Q: What does ML-r²SCAN+rVV10 and r²SCAN give for the aluminum bismuth antimonide Al2BiSb (space group I-42d)?
A: The largest squared electromechanical coupling factor for thickness-shear vibration is 0 %.

Task: estimate the ML-DFT (r2SCAN) result for PtZnSc4 intermetallic (space group P4/mmm).
Answer: ratio of bulk to shear moduli (K/G) 2.0

Task: estimate the ML-DFT (r2SCAN) result for Ba6Sr25CaCuIr3 (space group F-43m).
Answer: transport spin polarisation -6 %

Q: What does ML-r²SCAN+rVV10 give for BeSb2Si (space group I-42d)?
A: The conduction-band effective mass parallel to the ab plane is 0.28 m₀.